formula & space group & functional & permittivity at 633 nm (ε1) \\
\hline
ScHfNi$_3$ & C2/m & ML-r²SCAN & 1.0 \\
Sr$_2$Pd$_3$GaAg$_4$ & P$\bar{4}$m2 & ML-r²SCAN & -8.3 \\
Ti2ZnIr & Cmcm & ML-r²SCAN & 0.1 \\
Ca$_2$Ni$_3$AuSn$_4$ & P$\bar{4}$m2 & ML-r²SCAN & -6.2 \\